Please note that all values here are machine-learned estimates of the indicated method's results, not actual calculations or measurements. Some random noise has been added.

For a system consisting of the 1NN complex of Sc on the In sublattice with the O-on-P substitution in zinc-blende InP, the ML-HSE06 neutral-pair binding energy is 1.3 eV.
For a complex of one vacancy and one Be and one Zn on adjoining lattice sites in Ge, ML-HSE06 gives the vacancy-dopant cluster binding energy (amount by which the neutral cluster lies below all its isolated neutral parts) as 1.40 eV.
Based on ML-HSE06, the interstitial trapping energy for B at an interstitial site added to a monovacancy with two Se substituted in its first shell in germanium (remark: all defects neutral) is estimated at 3.8 eV.
At the ML-r2SCAN level, the segregation energy per dopant atom for Ga on a host lattice site at the interface between PdGe and Si(111) (remark: an idealized interface) is about -0.6 eV.
ML-HSE06 puts the pair binding energy (neutral charge states, negative if unbound) for one Zn atom in an interstitial position immediately neighbouring an extra Pd atom between lattice sites in SiGe, ordered as zinc blende (the real alloy is random) at 1.0 eV.
For substitutional Te on the Ge site at the Ge(111) face beneath a layer of Bi (remark: an idealized interface), ML-r2SCAN gives the segregation energy per atom (most stable interface position minus a position inside the semiconductor) as -1.8 eV.
Q: What is the ML-r2SCAN dopant segregation energy (positive if the dopant prefers the semiconductor interior to every interface site) for an extra Fe atom between lattice sites at the interface between TiIr and Si(001) (remark: an idealized interface)? A: about -2.3 eV.
Modelling the nearest-neighbour pair of a single Hf interstitial and one Cr atom in place of a host Ti atom in TiO2 (P42/mnm) with ML-HSE06, one finds that the pairing energy (isolated neutral defects minus neutral pair, positive if bound) is 2.2 eV.
When the Li_i defect at the TiSb/Si(001) interface (remark: an idealized interface) is treated with ML-r2SCAN, the segregation energy (final minus initial energy as the dopant leaves the semiconductor interior for the best interface site) is about -0.6 eV.
For the relaxed interfacial work of separation of V(110) on Ti5Si3(10-10) (Mn5Si3 structure) with 5.3 atoms of F per square nanometre where the two meet (remark: this method has passed no lab check, and failed one on pairs that react), ML-r2SCAN+rVV10 yields about 2.9 J/m².
When the interface between Al3Sc(111) and rutile-type IrO2(100) containing 5.7 atoms of N per square nanometre (remark: this method has passed no lab check, and failed one on pairs that react) is treated with ML-r2SCAN+rVV10, the work of adhesion (energy per area to part the interface into relaxed surfaces, leaving the impurity where the energy is lower) is 5.3 J/m2.
When the Cd(0001)/Al-ended Ti2AlN(0001) (211 MAX structure) interface after the addition of B impurities at 1.1e15 cm⁻² (remark: not checked against measurements) is treated with ML-r2SCAN, the impurity-modified work of separation is 0.5 J/m2.
